Surrogate-model predictions for real and hypothetical materials.

When the monoclinic O1 Pd2 Y4 (10-1) surface (P21/m, no. 11) is calculated with ML-r2SCAN meta-GGA, the surface formation energy is 1.05 J/m2.
When the In0.5Al0.1875Ga0.3125As/Al0.625Ga0.375As0.375Sb0.625 heterojunction on InP(001) is calculated with ML-HSE06 + spin-orbit coupling (remark: this method failed a lab check), the Ec(Al0.625Ga0.375As0.375Sb0.625) - Ec(In0.5Al0.1875Ga0.3125As) is 0.86 eV.